According to ML-r2SCAN+rVV10, Mg₃(PtO₃)₂Br₂ [Cm, monoclinic] has a CBM effective mass of 0.99 m₀.

At the ML-HSE06 with spin-orbit coupling where it matters, over all directions level, PdZrF₈ [Cccm, orthorhombic] shows a CBM effective mass of 1.44 m₀.

At the ML-r2SCAN+rVV10 level, CsGaBr₆ [P1̄, triclinic] shows a CBM effective mass of 3.1 m₀.

According to ML-r2SCAN+rVV10, K₂CuCdBr₆ [I4/mmm, tetragonal] has a CBM effective mass of 2.52 m₀.

According to ML-DFT-r2SCAN, Ti₈IrTaO₂₀ [I4̄, tetragonal] has a CBM effective mass of 2.8 m₀.

At the ML-r2SCAN+rVV10 level, ordered Ba₀.₇₅Sr₀.₂₅Br₂ [I4/mmm, tetragonal] shows a CBM effective mass of 0.65 m₀.

At the ML-DFT-r2SCAN level, Cs2ZnSiSe2S2 [Fmm2] shows a CBM effective mass of 0.50 m₀.

At the ML-r2SCAN+U level, Co₃OF₅ [I4₁/amd, tetragonal] shows a CBM effective mass of 18.1 m₀.

According to ML-r2SCAN+U, Cd₈Ni₈Ir₇RuO₃₂ [P1̄, triclinic] has a CBM effective mass of 5.2 m₀.

At the ML-r2SCAN+rVV10 level, LiAgPdCl₆ [P3̄1c, trigonal] shows a CBM effective mass of 1.99 m₀.

At the ML-r2SCAN+rVV10 level, BeRe₄As₂Cl₈O₁₅ [P1̄, triclinic] shows a CBM effective mass of 19.4 m₀.

At the ML-DFT-r2SCAN level, Rb₃Np₃Cd₂Ag₃S₁₁ [Cmcm, orthorhombic] shows a CBM effective mass of 8.0 m₀.

According to ML-r2SCAN+rVV10, ordered Al₀.₆In₀.₄Sb₀.₄As₀.₆ [C2/c, monoclinic] has a CBM effective mass of 0.132 m₀.

At the ML-r2SCAN+rVV10 level, ordered In₃AgTe₀.₅Se₁.₅As₂ [Fmm2, orthorhombic] shows a CBM effective mass of 0.055 m₀.

At the ML-r2SCAN+rVV10 level, Ca₆SeTe₅ [C2/m, monoclinic] shows a CBM effective mass of 0.37 m₀.

According to ML-r2SCAN+rVV10, S₂₂H₁₆Ge₂ [P1̄, triclinic] has a CBM effective mass of 1.87 m₀.

According to ML-DFT-r2SCAN, RbAgRhF₆ [P312, trigonal] has a CBM effective mass of 18.8 m₀.

At the ML-r2SCAN+U level, CeOI [P4/nmm, tetragonal] shows a CBM effective mass of 3.5 m₀.

At the ML-r2SCAN+U level, ZnNiSi₂O₆ [C2/m, monoclinic] shows a CBM effective mass of 2.30 m₀.

At the ML-DFT-r2SCAN level, NaLiCdO₂ [P3m1, trigonal] shows a CBM effective mass of 0.30 m₀.

According to ML-DFT-r2SCAN, Sr₃MoO₆ [P2₁/c, monoclinic] has a CBM effective mass of 1.18 m₀.

At the ML-r2SCAN+rVV10 level, LiSrBiCl₆ [P312, trigonal] shows a CBM effective mass of 1.15 m₀.

At the ML-DFT-r2SCAN level, Ca2InSe4 [P-1] shows a CBM effective mass of 0.66 m₀.

According to ML-r2SCAN+rVV10, without spin-orbit coupling, over all directions, Zn2In2S5 [P63mc] has a CBM effective mass of 0.172 m₀.